Learned estimates of DFT results for known or invented materials

ML-r2SCAN+rVV10 run on Ta2Ga3Te5S (space group Pm) finished: estimated band-gap energy = 0.00 eV